Machine-learning estimates, not calculations

estimated DFT (r2SCAN) run on Si, migration of the Cr interstitial, doubly positive finished: migration barrier = 0.89 eV
ML-estimated hybrid DFT (HSE06) run on theta-Al2O3, Li–Ga defect pair (Li_{i}–Ga_{Al}) (remark: shallow levels aren't counted) finished: (+1/-1) transition level below the conduction band = 0.64 eV
ML-estimated hybrid DFT (HSE06) run on ZnGaInO4 [P2/m, No. 10], Zr–Ag defect pair (Zr_{In}–Ag_{In}), ordered alloy structure finished: E_bind for neutral defects (positive = bound) = 2.78 eV
ML-predicted hybrid DFT (HSE06) run on 4H-SiC [P6_3mc, No. 186], N–Ga defect pair (N_{i}–Ga_{Si}) (remark: shallow levels aren't counted) finished: (0/-1) acceptor level below the conduction band = 1.39 eV
ML-estimated hybrid DFT (HSE06) run on monoclinic ZrO2, P–Ba defect pair (P_{O}–Ba_{Zr}) finished: E_bind for Ba_{Zr}′′ + P_{O}′ → (Ba_{Zr}-P_{O})′′′ (positive = bound) = -0.21 eV
estimated hybrid DFT (HSE06) run on monoclinic HfO2 [P21/c], As on O's site next to Ca on Hf's site (remark: shallow levels aren't counted) finished: (+1/0) donor level above the valence band = 2.68 eV
surrogate hybrid DFT (HSE06) run on wurtzite GaN [P63mc], Mo on Ga's site next to a vacancy of N finished: E_bind for Mo_{Ga}^× + V_{N}^• → (Mo_{Ga}-V_{N})^• (positive = bound) = 1.06 eV
ML-hybrid DFT (HSE06) run on zinc-blende Si0.5Ge0.5 [F-43m, No. 216], S–N defect pair (S_{Si}–N_{Si}), ordered alloy structure finished: E_bind for N_{Si}^× + S_{Si}^• → (N_{Si}-S_{Si})^• (positive = bound) = 0.99 eV
estimated hybrid DFT (HSE06) run on MgO, Li–La defect pair (Li_{Mg}–La_{Mg}) finished: E_bind for neutral defects (positive = bound) = 6.75 eV
surrogate hybrid DFT (HSE06) run on HfZrO4 [Pc], Sc on Hf's site next to W on Zr's site, an ordered alloy finished: E_bind for neutral defects (positive = bound) = 3.1 eV
estimated hybrid DFT (HSE06) run on β-Ga2O3 [C2/m], Na on Ga's site next to interstitial Ga (remark: shallow levels aren't counted) finished: (+3/+2) triple donor level below the conduction band = 4.02 eV
surrogate DFT (r2SCAN) run on α-quartz GeO2, migration of the W interstitial, singly positive finished: migration barrier = 1.21 eV
ML-hybrid DFT (HSE06) run on InP, Sn–Al defect pair (Sn_{In}–Al_{In}) finished: E_bind for Al_{In}^× + Sn_{In}^• → (Al_{In}-Sn_{In})^• (positive = bound) = -0.02 eV